Estimates, from a fitted model

compound | ML-estimated band gap E_g [eV]
orthorhombic PrYTe3 (praseodymium yttrium telluride) (Cmcm) = 0.89
Ge2Se4.88S0.12 = 2.11
EuB0.97Al0.03Sb2O8 = 3.00
Cu1.87Zn0.13O (copper zinc oxide) = 2.29
CdTe0.8O0.2 = 1.07
ZnV4Se8 (zinc vanadium selenide) = 0.28
HfS0.12Te1.88 = 0.32
Cd3As1.43P0.57 = 0.17
SnHg6.58Fe0.42P4Br6 = 1.68
Mg3Tl4Ge2Bi6Te18 = 0.33
Cs2Sm3Ag3Ge3Se13 = 1.87
LuY2.9La0.1O6 (lutetium yttrium lanthanum oxide) = 5.57
Ca3.99Eu0.01Sb3 = 0.95
Rb3P (rubidium phosphide) = 0.87
Rb2LiMoF6 (rubidium lithium molybdenum fluoride) = 4.74
Cs11Mn3Pb4Cl25 = 3.66
CSbO2Br = 3.30
RbNi0.05Cd0.95Dy3O6 = 3.97
CuInBr4 = 2.83
S10O29 = 7.48
Y0.16Yb1.84Ti2O7 (yttrium ytterbium titanium oxide) = 3.40
Ca7NdO12 (calcium neodymium oxide) = 4.56
LaTl2P2S7 = 2.79
Ba4Ti3O9Cl2 = 3.62
cubic Rb3BiS3 (rubidium bismuth sulfide) (P213) = 2.25
SrBiSbS4 = 1.43
KCdBr3 = 4.05
CoBi2Br2O3 = 2.36
Pr2NiSe4 = 0.83
VSe3 (vanadium selenide) = 0.51
Na0.1Li0.9Pr2IrO6 = 0.43
Zn0.81Ga0.1P0.19S0.9 = 2.68